ML-r²SCAN gives Pb3Ir2Fe13V3 [Cm, No. 8] an ε″ (interband, 3 eV) of 17.9.

ML-r²SCAN gives AlAu2Pd5 [I4/mmm, No. 139] an ε″ (interband, 3 eV) of 10.3.

ML-r²SCAN gives Sc3Ti5Pt8 [R-3m] an ε″ (interband, 3 eV) of 9.0.

ML-r²SCAN predicts that Al4GaPt3Y2 [P-4m2, No. 115] has an ε″ (interband, 3 eV) of 8.2.

ML-r²SCAN predicts that Rh3Zr2Al [P4/mmm, No. 123] has an ε″ (interband, 3 eV) of 13.5.

ML-r²SCAN gives Pd2Ag2Zn6CN [P-1, No. 2] an ε″ (interband, 3 eV) of 10.9.

ML-r²SCAN gives AuRu6Si5 [Cmmm, No. 65] an ε″ (interband, 3 eV) of 15.1.

ML-r²SCAN gives La10Zr4MnZn4Bi4 [I4/mcm] an ε″ (interband, 3 eV) of 12.6.

ML-r²SCAN gives Co2TiMn3 [P4mm, No. 99] an ε″ (interband, 3 eV) of 22.3.

ML-r²SCAN gives InRhRuCa [F-43m, No. 216] an ε″ (interband, 3 eV) of 8.9.

ML-r²SCAN gives BeSc3N4 [Pm-3m] an ε″ (interband, 3 eV) of 3.06.

ML-r²SCAN gives Zn3IrMg2 [R-3m, No. 166] an ε″ (interband, 3 eV) of 14.0.

ML-r²SCAN gives Rh3Ni3V3Nb2Mg [P4mm, No. 99] an ε″ (interband, 3 eV) of 22.8.

ML-r2SCAN+rVV10 gives Y3GeTaCl5 [P1, No. 1] an ε″ (interband, 3 eV) of 5.45.

ML-r²SCAN gives Sc2RuIn [P4/mmm] an ε″ (interband, 3 eV) of 16.0.

ML-r²SCAN predicts that PdIr2Zn3NbSc2 [Amm2, No. 38] has an ε″ (interband, 3 eV) of 15.4.

ML-r²SCAN gives Sc3Ag2Zn3 [P321] an ε″ (interband, 3 eV) of 9.1.

ML-r²SCAN predicts that Ti5P2 [C2/c, No. 15] has an ε″ (interband, 3 eV) of 14.7.

ML-r²SCAN gives Al2Cu2Ba [Cmcm, No. 63] an ε″ (interband, 3 eV) of 10.9.

ML-r²SCAN predicts that MgCu3Ba2Sb4 [P4332, No. 212] has an ε″ (interband, 3 eV) of 15.8.

ML-r²SCAN predicts that Au2Pd3Zr5Rb10 [Cm, No. 8] has an ε″ (interband, 3 eV) of 4.88.

ML-r²SCAN predicts that ScGaIrIn3 [Pmma] has an ε″ (interband, 3 eV) of 18.8.

ML-r²SCAN gives Sc2MnAgTe [P4/mmm] an ε″ (interband, 3 eV) of 10.5.

ML-r²SCAN predicts that AuSrSi3 [I4mm, No. 107] has an ε″ (interband, 3 eV) of 19.8.